formula; space group; method; work function φ [eV]
InCeY3 (112) surface; Pnma; ML-r²SCAN+rVV10; 3.35